Crystal, Symmetry, System, Theory, Remark, Result
ruthenium telluride Ru3Te5, "Pmn2_1, #31", -, ML-r2SCAN+rVV10, -, enthalpy of formation -0.3 eV atom⁻¹
MgIn2F8, P21/c, "In on Mg's site, in the growth that favours it most", ML-r2SCAN with HSE06 band edges, further charges may be stable, midgap formation energy -1.6 eV